Calculated results with some random noise added

| formula | space group | system | method | complex binding energy (positive = bound) for (Mg_{Hf}–Y_{Hf}) (q = -1) from Mg_{Hf} (q = 0) + Y_{Hf} (q = -1) [eV] |
|---|---|---|---|---|
| monoclinic HfO2 | P2_1/c | complex formed by magnesium substituting for hafnium and yttrium substituting for hafnium | approximate HSE06 | -0.21 |